Machine-learning estimates, not calculations

{"formula": "ZnTe(110) with an AlInAs₂(100) [zincblende (110)] overlayer", "xc": "surrogate r2SCAN+rVV10", "W_sep [J m-2]": 1.31}
{"formula": "Si₂N₂O(110) with a Ta₅Si₃(110) overlayer", "xc": "surrogate r2SCAN+rVV10", "remark": "this method failed a lab check: work of separation", "W_sep [J m-2]": 2.94}
{"formula": "PaAs(100) with a SrMg(110) overlayer", "xc": "surrogate r2SCAN+rVV10", "W_sep [J m-2]": 1.24}
{"formula": "YScO₃(110) with a Pd₂Si(112̄1) overlayer", "xc": "surrogate r2SCAN+rVV10", "remark": "this method failed a lab check: work of separation", "W_sep [J m-2]": 1.42}
{"formula": "RbSmSe₂(101̄4) with a Nb₄O₅(100) overlayer", "xc": "surrogate r2SCAN+rVV10", "remark": "this method failed a lab check: work of separation", "W_sep [J m-2]": 1.53}
{"formula": "MgS(100) with an IrGe(011) overlayer", "xc": "surrogate r2SCAN+rVV10", "remark": "this method failed a lab check: work of separation", "W_sep [J m-2]": 0.76}
{"formula": "Hf₃Al₃C₅(0001) with a Ti₃AlN(111) overlayer", "xc": "surrogate r2SCAN+rVV10", "W_sep [J m-2]": 3.2}
{"formula": "AlGaAs₂(100) [zincblende (110)] with a Na₂PtO₂(001) overlayer", "xc": "surrogate r2SCAN+rVV10", "W_sep [J m-2]": 0.38}
{"formula": "Zr(0001) with a NiB(111) overlayer", "xc": "surrogate r2SCAN+rVV10", "W_sep [J m-2]": 4.36}
{"formula": "Si-terminated Mo₅Si₃(110) (W5Si3 structure)–Mo(110) interface", "xc": "surrogate r2SCAN+rVV10", "remark": "this method has passed no lab check, and failed one on pairs that react", "W_sep [J m-2]": 4.17}
{"formula": "Pt₂Si₃(0001) with a WC(101̄0) overlayer", "xc": "surrogate r2SCAN+rVV10", "W_sep [J m-2]": 3.25}
{"formula": "KBr(100) with a ZnTe(110) overlayer", "xc": "surrogate r2SCAN+rVV10", "W_sep [J m-2]": 0.16}
{"formula": "HfRu(100) with a TmAu(111) overlayer", "xc": "surrogate r2SCAN+rVV10", "W_sep [J m-2]": 3.48}
{"formula": "Co₂Si(101) with a ZrSiS(001) overlayer", "xc": "surrogate r2SCAN+rVV10", "W_sep [J m-2]": 1.98}
{"formula": "W-terminated W₂B(001) (CuAl2 structure)–CoAl(110) interface", "xc": "surrogate r2SCAN+rVV10", "remark": "this method has passed no lab check, and failed one on pairs that react", "W_sep [J m-2]": 5.12}
{"formula": "ScGe(001) with a WN(101̄0) overlayer", "xc": "surrogate r2SCAN+rVV10", "W_sep [J m-2]": 1.65}
{"formula": "SrGa₄(103) with a Sc₂C(0001) overlayer", "xc": "surrogate r2SCAN+rVV10", "W_sep [J m-2]": 2.24}
{"formula": "LaCu₂(0001) with a ThN(100) overlayer", "xc": "surrogate r2SCAN+rVV10", "W_sep [J m-2]": 2.43}
{"formula": "TiO₂(110) (brookite structure)–Ru(0001) interface", "xc": "surrogate r2SCAN+rVV10", "remark": "this method failed a lab check: a work of adhesion's change between two substrates", "W_sep [J m-2]": 1.43}
{"formula": "Cs₂HgO₂(001) with an InGaAs₂(100) [zincblende (110)] overlayer", "xc": "surrogate r2SCAN+rVV10", "W_sep [J m-2]": 0.29}
{"formula": "TiRu(110) with a PrB₆(111) overlayer", "xc": "surrogate r2SCAN+rVV10", "W_sep [J m-2]": 3.2}
{"formula": "VRh₃(110) with a LaPt₂(100) overlayer", "xc": "surrogate r2SCAN+rVV10", "W_sep [J m-2]": 4.15}
{"formula": "Nb(100) with a VNi₃(001) overlayer", "xc": "surrogate r2SCAN+rVV10", "W_sep [J m-2]": 4.41}
{"formula": "Fm-3m CeO2(110) on F-43m BeSe(110)", "xc": "surrogate r2SCAN+rVV10", "W_sep [J m-2]": 1.7}
{"formula": "Al₂SiO₅(001) (andalusite structure)–Ag(001) interface", "xc": "surrogate r2SCAN+rVV10", "remark": "this method failed a lab check: a work of adhesion's change between two substrates", "W_sep [J m-2]": 0.68}
{"formula": "CsF(110) with a TiSi₂(010) (Cmcm) overlayer", "xc": "surrogate r2SCAN+rVV10", "remark": "this method failed a lab check: work of separation", "W_sep [J m-2]": 0.69}
{"formula": "YIr₂(111) with an YRh₂(111) overlayer", "xc": "surrogate r2SCAN+rVV10", "W_sep [J m-2]": 4.95}
{"formula": "ZrSe₃(001) with an AgGaTe₂(101) overlayer", "xc": "surrogate r2SCAN+rVV10", "W_sep [J m-2]": 0.24}
{"formula": "tetragonal GeO₂(110) with a ScPO₄(100) overlayer", "xc": "surrogate r2SCAN+rVV10", "W_sep [J m-2]": 0.34}
{"formula": "TiN(100) with a CaAg(111) overlayer", "xc": "surrogate r2SCAN+rVV10", "W_sep [J m-2]": 1.11}
{"formula": "FeAl₆(001) with a ZrTe₃(001) overlayer", "xc": "surrogate r2SCAN+rVV10", "W_sep [J m-2]": 0.82}
{"formula": "LiGa(100) with a Ta₅N₆(0001) overlayer", "xc": "surrogate r2SCAN+rVV10", "W_sep [J m-2]": 2.46}